# ML estimates for known or invented materials (not calculations)

According to ML-GGA-PBEsol, Y4SnTe4 in C2/m has a ρ(300 K) of 48 uOhm cm.
At the ML-r2SCAN meta-GGA level, Nb6SnTi2 in C2/m, No. 12 shows a ρ(300 K) of 107 uOhm cm.
At the ML-r2SCAN meta-GGA level, LiScSi2 in Pnma, No. 62 shows a ρ(300 K) of 37.7 uOhm cm.
At the ML-r2SCAN meta-GGA level, TbNiSi2 in P2/m shows a ρ(300 K) of 20.8 uOhm cm.
According to ML-r2SCAN meta-GGA, B6Pd3Pt in Cmcm has a ρ(300 K) of 24.4 uOhm cm.
According to ML-r2SCAN meta-GGA, Ta2Te in P63/mcm, No. 193 has a ρ(300 K) of 178 uOhm cm.
According to ML-r2SCAN meta-GGA, CdGeNi5 in P4/mmm, No. 123 has a ρ(300 K) of 13.6 uOhm cm.
At the ML-PBEsol + SOC level, Mg8Eu3 in R-3m shows a ρ(300 K) of 45.5 uOhm cm.
At the ML-GGA-PBEsol level, InP3Ti4 in P63/mmc, No. 194 shows a ρ(300 K) of 49 uOhm cm.
At the ML-r2SCAN meta-GGA level, Al16Ir7Ti6 in Fm-3m, No. 225 shows a ρ(300 K) of 109 uOhm cm.
At the ML-GGA-PBEsol level, MnRh in P4/mmm, No. 123 shows a ρ(300 K) of 12.2 uOhm cm.
At the ML-r2SCAN meta-GGA level, Sc3Bi2B3SbTe3 in P6/mmm shows a ρ(300 K) of 30.4 uOhm cm.
At the ML-r2SCAN meta-GGA level, DyBe2 in P6/mmm shows a ρ(300 K) of 32.0 uOhm cm.
According to ML-GGA-PBEsol, Cr2GeB2 in P4/mbm has a ρ(300 K) of 39.0 uOhm cm.
At the ML-GGA-PBEsol level, Co3In24Sc6Tl4Y2 in P-4m2, No. 115 shows a ρ(300 K) of 38.0 uOhm cm.
At the ML-r2SCAN meta-GGA level, BeTc2 in P63/mmc, No. 194 shows a ρ(300 K) of 33.2 uOhm cm.